Task: estimate the ML-DFT (r2SCAN) result for CrHLaO5 (space group P21/c).
Answer: spacing between the uppermost valence band and the next one of like spin 0.002 eV

Q: What does ML-DFT (r2SCAN) give for Ge3PTl5 (space group P63/mcm) (remark: probably metallic, and in good metals electrons carry most of the heat)?
A: The theoretical minimum κL is 0.303 W/m-K.

Q: What does ML-DFT (r2SCAN) give for B6Ba2O12Sr (space group R-3c) (for T = 300 K)?
A: The lattice thermal conductivity is 1.50 W/m-K.

Q: What does ML-DFT (r2SCAN) give for F3Na3O3W (space group R3) (for T = 300 K)?
A: The thermal diffusivity due to phonons is 0.82 mm²/s.